These calculated values have been blurred a little, so none is exact

{"compound": "orthorhombic hafnium oxide", "space_group": "Pca21, orthorhombic", "system": "(Mg_Hf–Si_Hf) defect complex", "method": "approximate HSE06 hybrid DFT", "E_b (> 0 is attractive) for Mg_Hf^-2 + Si_Hf^-1 -> (Mg_Hf-Si_Hf)^-3 [eV]": 0.07}
{"compound": "Ga2O3", "space_group": "C2/m", "system": "Na migration by the interstitial mechanism, β-phase, charge +1", "method": "approximate HSE06 hybrid DFT", "ΔE_m ([0 1 0] direction) [eV]": 0.14}
{"compound": "zinc-blende Si0.5Ge0.5", "system": "(Sn_Ge–Vac_Si) defect complex, alloy with ordered site occupancy", "method": "approximate HSE06 hybrid DFT", "remark": "Sn_Ge(0) can rearrange into a lower defect", "E_b (> 0 is attractive) for Sn_Ge^0 + Vac_Si^-1 -> (Sn_Ge-Vac_Si)^-1 [eV]": 1.12}
{"compound": "hexagonal aluminum nitride", "space_group": "P63mc, hexagonal", "system": "interstitial C (C_i) diffusion, wurtzite, 2- charge state", "method": "approximate r2SCAN meta-GGA", "remark": "In r2SCAN a form with the displaced host atom further from the guest, or the host further rearranged, lies up to 0.1 eV below the lowest compact form", "E_mig for 3D diffusion [eV]": 2.03}
{"compound": "cubic yttrium oxide", "space_group": "Ia-3, cubic", "system": "(Vac_O–Vac_Y) defect complex", "method": "approximate HSE06 hybrid DFT", "(-1/-2) charge transition level above the VBM [eV]": 4.51}
{"compound": "c-silicon", "system": "(Te_Si–Te_Si) defect complex", "method": "approximate HSE06 hybrid DFT", "(+2/+1) charge transition level above the VBM [eV]": 1.04}
{"compound": "β-silicon nitride", "system": "(Hf_Si–Si_N) defect complex", "method": "approximate HSE06 hybrid DFT", "(-1/-2) charge transition level above the VBM [eV]": 4.37}
{"compound": "cubic carbon", "space_group": "Fd-3m, cubic", "system": "(Sn_C–Sn_C) defect complex", "method": "approximate HSE06 hybrid DFT", "remark": "Sn_C–Sn_C(+1) may not be converged; Sn_C–Sn_C(0) may not be converged", "(+1/0) charge transition level above the VBM [eV]": 2.38}